ML-r2SCAN+rVV10 predicts that amorphous Nb74Al16P10 oxide (remark: a learned potential made the glass) has an elastic modulus of 66 GPa.

ML-r2SCAN+rVV10 gives amorphous lanthanum-tellurium (61 at.% La and 39 at.% Te) (remark: a learned potential made the glass) an elastic modulus of 41.4 GPa.

ML-r2SCAN+rVV10 predicts that amorphous hafnium-zirconium-selenium (47 at.% Hf, 43 at.% Zr and 10 at.% Se) (remark: a learned potential made the glass) has an elastic modulus of 83 GPa.

ML-r2SCAN gives amorphous calcium-cobalt-niobium-tungsten (33 at.% Ca, 32 at.% Co, 19 at.% Nb and 16 at.% W) (remark: a learned potential made the glass; the modulus is about 15% above a fully relaxed glass's) an elastic modulus of 47.7 GPa.

ML-r2SCAN+rVV10 gives amorphous Se94Al6 oxynitride with 37% N (remark: a learned potential made the glass) an elastic modulus of 36.0 GPa.

ML-r2SCAN gives amorphous Ni81Ca12Si7 (remark: a learned potential made the glass; the modulus is about 15% above a fully relaxed glass's) an elastic modulus of 96 GPa.

ML-r2SCAN+rVV10 gives amorphous In11Si83Sb6 (remark: a learned potential made the glass) an elastic modulus of 87 GPa.

ML-r2SCAN gives amorphous boron-phosphorus (24 at.% B and 76 at.% P) (remark: a learned potential made the glass; the modulus is about 15% above a fully relaxed glass's) an elastic modulus of 70 GPa.

ML-r2SCAN+rVV10 gives amorphous germanium-antimony-selenium (30 at.% Ge, 45 at.% Sb and 25 at.% Se) (remark: a learned potential made the glass) an elastic modulus of 34.8 GPa.

ML-r2SCAN+rVV10 predicts that amorphous Ta65Fe35 oxide (remark: a learned potential made the glass) has an elastic modulus of 90 GPa.

ML-r2SCAN+rVV10 gives amorphous silicon-antimony-selenium (24 at.% Si, 31 at.% Sb and 45 at.% Se) (remark: a learned potential made the glass) an elastic modulus of 20.0 GPa.

ML-r2SCAN+rVV10 predicts that amorphous P₁₈.₅Ti₁₁.₈O₆₉.₇ (remark: a learned potential made the glass) has an elastic modulus of 66 GPa.